Provenance: each value below was estimated by a machine-learned model emulating the named method, and none was calculated or measured. Some random noise has been added.

With estimated r2SCAN, the separation energy per unit area (after relaxation, impurity kept on the side that minimizes the energy) for a film of Mo(110) on LaAlO3(10-10) (rhombohedral perovskite structure) with an amount of H equivalent to 1/4 ML at the interface (remark: not checked against measurements) is 0.9 J/m².
If you need the relaxed film-substrate work of separation for a film of Ta(110) on Sc2O3(110) (bixbyite structure) with Zr at a coverage of 1.00 ML at the interface (remark: this method failed a lab check: a work of adhesion's change between two substrates), estimated r2SCAN+rVV10 gives about 1.8 J/m2.
Evaluating the relaxed separation energy per unit area for the Co(0001)/YOF(0001) (rhombohedral oxyfluoride structure) boundary decorated with F at 6.7 atoms per nm² (remark: this method failed a lab check: a work of adhesion's change between two substrates) with estimated r2SCAN+rVV10 gives about 0.52 J/m2.
We report the estimated r2SCAN+rVV10 relaxed work of separation (impurity left on the energetically preferred surface) for Ru(0001) bonded to GeO2(0001) (quartz structure) with 2.4 Mg atoms per square nanometre in between (remark: this method failed a lab check: a work of adhesion's change between two substrates) as 2.2 J/m².
The estimated r2SCAN+rVV10 result for the work of separation of Ca(111) deposited over a sheet density of 3.0e14 N atoms per cm² on rock salt-type TiN(110) (remark: this method has passed no lab check, and failed one on pairs that react) is 3.0 J/m².
What does estimated r2SCAN+rVV10 give for the separation energy per unit area (after relaxation, impurity kept on the side that minimizes the energy) of an interface holding O at a dose of 1.3e15 cm^-2 between TiAl(101) and Hf-ended SrHfO3(101) (orthorhombic perovskite structure) (remark: this method failed a lab check: a work of adhesion's change between two substrates)? about 1.9 J/m².
Using estimated r2SCAN, we find that the relaxed separation energy per unit area for Cr(110) deposited over S at a dose of 1.7e14 cm^-2 on rock salt-type NbN(001) (remark: not checked against measurements) is 1.7 J/m2.
The estimated r2SCAN functional places the work of separation (relaxed, with the impurity staying on whichever surface gives the lower energy) for a film of V(110) on La2SiO5(-101) (X1 oxyorthosilicate structure) with 6.9e14 Zr atoms per square centimetre at the interface (remark: not checked against measurements) at 1.3 J/m².
Density functional theory with estimated r2SCAN+rVV10 puts the relaxed separation energy per unit area for a layer of Sn(100) on a substrate of C54-type TiSi2(001) with 5.1 atoms/nm² of C sandwiched between them (remark: this method has passed no lab check, and failed one on pairs that react) at 1.30 J/m².
The table lists the estimated r2SCAN relaxed work of separation (cost per unit area of detaching the film, with the impurity on the more favourable face) for W(110) in contact with Nb2O5(111) (B-type pentoxide structure) across an interface containing a sheet density of 9.9e14 C atoms per cm² (remark: not checked against measurements) as about 0.31 J/m².
The estimated r2SCAN prediction for the relaxed film-substrate work of separation of CuPd(110) on delafossite-type PtCoO2(01-12) with a sheet density of 1.9e14 O atoms per cm² between them (remark: not checked against measurements) is 1.18 J/m2.
The estimated r2SCAN data give the interfacial work of separation for W(110) in contact with rock salt-type MgO(110) across an interface containing 14.1 S atoms per square nanometre (remark: not checked against measurements) as about 0.4 J/m2.
Estimated r2SCAN+rVV10 | the NiAl(110)/MgF2(110) (rutile structure) stack with S at a coverage of 0.64 ML between the layers (remark: this method failed a lab check: a work of adhesion's change between two substrates) | work of separation | 0.50 J/m²
Our estimated r2SCAN estimate of the relaxed separation energy per unit area for Os(0001)/β-gallia-type Ga2O3(100) with 1.9e14 atoms/cm² of Cl between film and substrate (remark: not checked against measurements) is 0.0 J/m2.
We consider the Ta(110)/rock salt-type ZrN(001) interface with 0.43 ML of N (remark: this method has passed no lab check, and failed one on pairs that react), for which the estimated r2SCAN+rVV10 relaxed adhesion energy (work per area to split the interface, minimized over which surface keeps the impurity) is 2.4 J/m².
Within estimated r2SCAN, the work of separation for the interface between TiN(001) and CrB-type VB(111) containing 0.17 ML of N (remark: not checked against measurements) comes to about 0.8 J/m2.
Estimated r2SCAN+rVV10 relaxed separation work for an overlayer of Pt(111) on scheelite-type SrMoO4(001) with 2.3e14 atoms/cm² of S at the buried interface (remark: this method failed a lab check: a work of adhesion's change between two substrates): 0.4 J/m2.
Applied to Ru(0001) on ε-TaN-type TaN(11-20) with Si at 0.41 monolayer coverage trapped beneath the film (remark: this method has passed no lab check, and failed one on pairs that react), estimated r2SCAN+rVV10 gives the relaxed separation work (lower of the values for leaving the impurity on the film or on the substrate) as 2.1 J/m2.
